Machine-learning estimates, not calculations

rutile GeO2, complex of Be at an interstitial site and H at an interstitial site at nearest-neighbour separation
functional: ML-estimated HSE06
binding energy (positive if they attract) (between neutral defects): 0.26 eV

sphalerite ZnTe, As_Te-N_Te complex
functional: surrogate HSE06
remark: shallow levels aren't counted
ε(0/-2) referenced to the valence band edge: 0.47 eV

diamond cubic Si, first-neighbour pair formed by one Co atom in an interstitial position and Cr at an interstitial site
functional: ML-estimated HSE06
binding energy (positive if they attract) (Co_i(0) + Cr_i(+1) → Co_i–Cr_i(+1)): 0.58 eV

α-Al2O3, extra, interstitial O atom beside F in place of one O atom
functional: estimated HSE06
pair binding energy at total charge +2: -0.21 eV

zinc-blende SiGe (F-43m), complex of substitutional Al on the Ge site and the C_Ge substitutional defect at nearest-neighbour separation, an ordered alloy
functional: ML-HSE06
binding energy (positive if they attract) (between neutral defects): 0.15 eV

wurtzite GaN, 1NN complex of one C atom in place of a host Ga atom with Re substituting for Ga
functional: ML-estimated HSE06
neutral complex dissociation energy: 1.3 eV

HfSiO4 (I41/amd), Be_Si-Sn_Hf complex
functional: ML-HSE06
fixed-charge binding energy (q = -1): 0.24 eV

CuAu-I ordered InGaAs2 (P-4m2), titanium atom occupying a gallium site beside potassium at an indium site, an ordered alloy
functional: ML-HSE06
E_B (neutral): 0.84 eV

crystalline InGaZnO4, with Ga and Zn ordered in rows, complex of aluminum substituting for indium and indium on the zinc site
functional: estimated HSE06
binding energy (positive if they attract) (Al_In(0) + In_Zn(+1) → Al_In–In_Zn(+1)): 0.09 eV

β-Si3N4, P_Si-Si_i pair
functional: estimated HSE06
remark: shallow levels aren't counted
transition level above valence band (-2/-3): 5.25 eV

zinc-blende GaP, K on the Ga sublattice and Be at a site normally held by Ga side by side
functional: estimated HSE06
remark: shallow levels aren't counted
transition level for -1/-2 relative to the VBM: 0.99 eV

alpha-SnO (P4/nmm), first-neighbour pair formed by substitutional As on the O site and P substituting for O
functional: ML-HSE06
remark: shallow levels aren't counted
transition level for +1/0 relative to the VBM: 0.26 eV

rock-salt MgO, nearest-neighbor pair of F on the O site and Ca in place of one Mg atom
functional: ML-HSE06
charge-neutral pair binding energy: 0.09 eV

SiC, +1 state of N substituting Si and migrating via a Si vacancy, 3C
functional: estimated r2SCAN
migration enthalpy: 6.98 eV

baddeleyite (ZrO2), tin on the zirconium site paired with a potassium atom at an interstitial site
functional: ML-predicted HSE06
remark: shallow levels aren't counted
+1/-1 level relative to the VBM: 3.96 eV

α-quartz SiO2, B_Si-Se_O complex
functional: ML-predicted HSE06
binding energy (positive if they attract) (B_Si(+1) + Se_O(+2) → B_Si–Se_O(+3)): 3.87 eV

TiC, vacancy-mediated F_C (V_C partner), rock-salt
functional: ML-predicted r2SCAN
migration enthalpy: 3.78 eV

zinc-blende ZnS, complex of Y occupying one Zn site and one Y atom in place of a host Zn atom at nearest-neighbour separation
functional: ML-estimated HSE06
stabilization energy of the pair in Y_Zn(-1) + Y_Zn(+1) → Y_Zn–Y_Zn(0): 0.81 eV

β-Ga2O3, substitutional S on the O site as a nearest neighbour of the P_O substitutional defect
functional: surrogate HSE06
remark: shallow levels aren't counted
ε(+3/+1) measured down from the conduction band edge: 2.51 eV

Hf0.5Zr0.5O2 in hafnia's polar orthorhombic form, with Hf and Zr in alternate (001) planes, nearest-neighbor pair of a missing Hf atom and a Hf vacancy
functional: ML-predicted HSE06
remark: shallow levels aren't counted
ε(-1/-2) above the valence band maximum: 1.6 eV

rutile SnO2, one C atom in an interstitial position paired with a single Ga atom replacing Sn at nearest-neighbour distance
functional: estimated HSE06
binding energy (positive if they attract) (Fermi level at the valence band's top): 1.89 eV

cubic BN, one Sn atom in place of a host B atom paired with an extra Na atom between lattice sites at nearest-neighbour distance
functional: ML-predicted HSE06
remark: shallow levels aren't counted
transition level above valence band (+1/0): 4.16 eV

bixbyite Y2O3, Hf_Y-Zn_Y complex
functional: ML-estimated HSE06
remark: shallow levels aren't counted
0/-2 level below the conduction band minimum: 0.49 eV

germanium, Sn on the Ge sublattice immediately neighbouring F at an interstitial site
functional: ML-HSE06
binding energy (Fermi level at the conduction band's bottom): -0.01 eV